# A fitted model's guesses for materials that may not exist

crystal; symmetry; case; method; remark; result
PtCoB; Fdd2; -; ML-DFT-r2SCAN; -; formation energy -0.17 eV per atom
junction between In₀.₂₅Ga₀.₇₅As₀.₃₁₂₅Sb₀.₆₈₇₅ and AlGaSb (Al fraction 0.25) on a (001) InAs substrate; -; -; ML-HSE06 with spin–orbit coupling; this method failed a lab check; band offset CBM(Al₀.₂₅Ga₀.₇₅Sb) − CBM(In₀.₂₅Ga₀.₇₅As₀.₃₁₂₅Sb₀.₆₈₇₅) 0.60 eV
Fm-3m Ir(111) on P63/mmc Ti2AlN(0001); -; -; ML-r2SCAN+rVV10; this method failed a lab check; interfacial work of separation 6.89 J m⁻²
rhombohedral KDyS₂(101̄4) on top of tetragonal CuGaTe₂(110); -; -; ML-r2SCAN+rVV10 with HSE06 band edges; 4f levels left out; band offset VBM(KDyS₂) − VBM(CuGaTe₂) -1.65 eV
C; P6₃/mmc; dilute limit of Si doping; ML-r2SCAN+rVV10; -; enthalpy of dissolution of the solute from its elemental form 4.62 eV
PdSi contact on AlAs(110); -; -; ML-DFT-r2SCAN; -; interface energy E_int 0.86 J m⁻²
K(110)–Zr-terminated CaZrO₃(010) (orthorhombic perovskite structure) interface; -; -; ML-r2SCAN+rVV10 with HSE06 band edges; -; n-SBH 0.71 eV
Ti₂Au₃LiO₆(001); C2/m; -; ML-DFT-r2SCAN; -; surface energy per unit area 0.84 J m⁻²
amorphous Al-Sr-Si-O (cation ratio Al:Sr:Si = 46:47:7); -; -; ML-DFT-HSE06; a learned potential made the glass; predicted band gap including tail states 4.75 eV
TlYSr₄Sb₂O₁₂; R3̄; -; ML-DFT-r2SCAN; -; static dielectric constant 19.5
amorphous Y45Se43Sc12 oxynitride with 23% N; -; -; ML-DFT-r2SCAN; a learned potential made the glass; predicted band gap including tail states 2.80 eV
β-Al1.25Ga0.75O3/β-Ga2O3 on β-Ga2O3(−201); -; -; an ML model of a dielectric-dependent hybrid with spin–orbit coupling; this method failed a lab check; band offset CBM(β-Ga₂O₃) − CBM(β-Al₁.₂₅Ga₀.₇₅O₃) -1.04 eV
amorphous germanium-silicon-tellurium (54 at.% Ge, 44 at.% Si and 2 at.% Te); -; -; ML-DFT-r2SCAN; a learned potential made the glass; total dielectric constant (electronic + ionic) 18.0
Ca₄GeP; P4/mmm; -; ML-DFT-r2SCAN; -; compression modulus 41.0 GPa
YPd5Zn2; I4/mmm; (001) surface; ML-DFT-r2SCAN; -; work function φ 4.24 eV
junction between β-(Al₀.₃₇₅Ga₀.₆₂₅)₂O₃ and β-(Al₀.₇₅Ga₀.₂₅)₂O₃ on a (001) β-Al₁.₂₅Ga₀.₇₅O₃ substrate; -; -; an ML model of a dielectric-dependent hybrid with spin–orbit coupling; this method failed a lab check; band offset CBM(β-Al₁.₅Ga₀.₅O₃) − CBM(β-Al₀.₇₅Ga₁.₂₅O₃) 0.71 eV
cubic SrO(100) on top of α-BiTaO₄(010); -; -; ML-r2SCAN+rVV10 with HSE06 band edges; -; band offset VBM(SrO) − VBM(BiTaO₄) 0.47 eV
AlIn₃N₄; Pm; N vacancy migration, ion charge: -3, path: the easiest; ML-HSE06 on a learned potential's paths; -; migration energy 1.82 eV
Ta(110)–CeO₂(110) (fluorite structure) interface; -; -; ML-r2SCAN+rVV10 with HSE06 band edges; -; n-SBH 0.51 eV
Zr8N7; Fm-3m; -; ML-DFT-r2SCAN; -; intrinsic resistivity at 300 K 44.0 uOhm cm
potassium in silver at 700 K; -; -; ML-DFT-r2SCAN; -; Gibbs free energy of grain boundary segregation -0.80 eV
In0.5625Ga0.4375As/CdS on InAs(110); -; -; ML-HSE06 with spin–orbit coupling; this method failed a lab check; band offset VBM(In₀.₅₆₂₅Ga₀.₄₃₇₅As) − VBM(CdS) 1.31 eV
SnH₂; Pbcn; H vacancy migration, path: the easiest; ML-r2SCAN on a learned potential's paths; -; migration energy 0.27 eV
junction between NaTaO₃ and CaHfO₃ on a (001) BiGaO₃ substrate; -; -; an ML model of a dielectric-dependent hybrid with spin–orbit coupling; this method failed a lab check; band offset VBM(NaTaO₃) − VBM(CaHfO₃) 0.01 eV
cubic KZnF₃(110) on top of cubic ZrOS(110); -; -; ML-r2SCAN+rVV10 with HSE06 band edges; -; band offset VBM(KZnF₃) − VBM(ZrOS) -2.74 eV
Cs3Au4; Immm; Au and Cs on each other's sites, charge: 0; ML-DFT-r2SCAN; -; formation energy of a close antisite pair 2.50 eV
Ge; R-3m; dilute As solute; ML-r2SCAN+rVV10; -; enthalpy of dissolution of the solute from its elemental form 0.21 eV
P-4m2 CdZnTe2(100) [zincblende (110)] on Fm-3m Rb2TeCl6(111); -; -; ML-r2SCAN+rVV10; this method failed a lab check; interfacial work of separation 0.18 J m⁻²
Bi; R-3m; dilute Ga solute; ML-r2SCAN+rVV10; -; enthalpy of dissolution of the solute from its elemental form 0.59 eV
Sr2YNbO6; C2/m; neutral O vacancy, O-rich; ML-DFT-r2SCAN; -; formation energy E_f 6.75 eV
junction between In₀.₁₈₇₅Al₀.₃₇₅Ga₀.₄₃₇₅N and GaN on a (0001) GaN substrate; -; -; ML-HSE06 with spin–orbit coupling; this method failed a lab check; band offset CBM(GaN) − CBM(In₀.₁₈₇₅Al₀.₃₇₅Ga₀.₄₃₇₅N) 0.11 eV
CH₂HgN₅; P2₁/c; -; ML-DFT-r2SCAN; -; predicted band gap 3.33 eV